Surrogate-model predictions

According to ML-predicted r²SCAN+rVV10, the Fm-3m Rh2P(110)/Fm-3m Al(100) interface has a W_sep of 3.3 J/m^2.
At the ML-predicted r²SCAN+rVV10 level, the R3c BiAlO3(11-20)/C2221 Y3TaO7(100) interface shows a W_sep of 1.63 J/m^2.
At the ML-predicted r²SCAN+rVV10 level, the P63/mmc V2GaC(0001)/C2/m Ni3Sn4(100) interface shows a W_sep of 3.75 J/m^2.
According to ML-predicted r²SCAN+rVV10, I4/mmm In(001) on Ibam SiSe2(010) (remark: this method failed a lab check: work of separation) has a W_sep of 0.25 J/m^2.
At the ML-predicted r²SCAN+rVV10 level, the Pnma HfSi(110)/P42/n Zr3Si(110) interface shows a W_sep of 3.56 J/m^2.
According to ML-predicted r²SCAN+rVV10, the I4/mmm Pt2Si(100)/R-3m PdCoO2(01-12) interface has a W_sep of 2.04 J/m^2.
At the ML-predicted r²SCAN+rVV10 level, P63/mmc Mg(0001) on R-3m TlBiS2(01-12) (remark: this method failed a lab check: work of separation) shows a W_sep of 0.98 J/m^2.
At the ML-predicted r²SCAN+rVV10 level, the P6/mmm ThIr5(10-10)/R-3m CuRhO2(11-20) interface (remark: this method failed a lab check: work of separation) shows a W_sep of 3.55 J/m^2.
At the ML-predicted r²SCAN+rVV10 level, Fm-3m Pb(111) on P212121 BeO2H2(011) (remark: this method failed a lab check: work of separation) shows a W_sep of 0.3 J/m^2.
At the ML-predicted r²SCAN+rVV10 level, Fm-3m Ca(111) on Pm-3n Nb3Sn(111) shows a W_sep of 2.04 J/m^2.
At the ML-predicted r²SCAN+rVV10 level, the Fm-3m Pb(100)/P63/mmc Ti2InN(0001) interface shows a W_sep of 2.54 J/m^2.
According to ML-predicted r²SCAN+rVV10, the Fm-3m Au(100)/Imm2 Cu2GeTe3(010) interface has a W_sep of 1.15 J/m^2.
At the ML-predicted r²SCAN+rVV10 level, Fm-3m Cu(100) on Fm-3m NaBr(110) (remark: this method failed a lab check: work of separation) shows a W_sep of 0.52 J/m^2.
According to ML-predicted r²SCAN+rVV10, the P4/mmm CuAu(001)/Pm-3m ThRh3(100) interface has a W_sep of 4.89 J/m^2.
At the ML-predicted r²SCAN+rVV10 level, the P-62m Pd2Ge(10-10)/P63/mmc Pt2Si3(0001) interface shows a W_sep of 2.79 J/m^2.
According to ML-predicted r²SCAN+rVV10, the P21/c MoO2(10-1)/R-3m Sr3V2O8(0001) interface (remark: this method failed a lab check: work of separation) has a W_sep of 0.75 J/m^2.
At the ML-predicted r²SCAN+rVV10 level, R-3 ZnPtF6(01-12) on P63mc AlN(11-20) shows a W_sep of 1.99 J/m^2.
According to ML-predicted r²SCAN+rVV10, the C2/m As2Te3(001)/P4/mmm Ca3BN3(110) interface has a W_sep of 0.68 J/m^2.
According to ML-predicted r²SCAN+rVV10, Im-3m W(110) on P63/mmc MoTe2(0001) (remark: this method failed a lab check: work of separation) has a W_sep of 1.36 J/m^2.
According to ML-predicted r²SCAN+rVV10, the Im-3m Ta(110)/R-3m SnSb2Te4(0001) interface (remark: this method failed a lab check: work of separation) has a W_sep of 2.66 J/m^2.
At the ML-predicted r²SCAN+rVV10 level, Im-3m Fe(110) on P63/mmc Zr(10-10) shows a W_sep of 4.12 J/m^2.
At the ML-predicted r²SCAN+rVV10 level, the Fm-3m LaMg3(100)/Pnma CaTiO3(100) interface (remark: this method failed a lab check: work of separation) shows a W_sep of 1.63 J/m^2.
At the ML-predicted r²SCAN+rVV10 level, Fm-3m Ag(100) on I4/mmm Ca4As2O(101) (remark: this method failed a lab check: work of separation) shows a W_sep of 1.16 J/m^2.
At the ML-predicted r²SCAN+rVV10 level, the Fm-3m PtIn2(111)/Fm-3m PrH2(110) interface shows a W_sep of 1.47 J/m^2.